Machine-learning estimates, not calculations

ML-estimated HSE06 predicts that a complex of the Fe_i defect and a single N interstitial at nearest-neighbour separation in corundum (Al2O3) has an association energy for Fe_i(+1) + N_i(0) → Fe_i–N_i(+1) of 1.76 eV. ML-predicted HSE06 predicts that a complex of P on the C sublattice and H occupying one Si site at nearest-neighbour separation in 4H-SiC has a fixed-charge binding energy for H_Si(-3) + P_C(+1) → H_Si–P_C(-2) of 3.13 eV. estimated HSE06 predicts that a nearest-neighbor pair of an extra, interstitial oxygen atom and yttrium substituting for hafnium in polar orthorhombic HfO2 has a charge-conserving binding energy for Y_Hf(-1) + O_i(+2) → Y_Hf–O_i(+1) of 0.73 eV.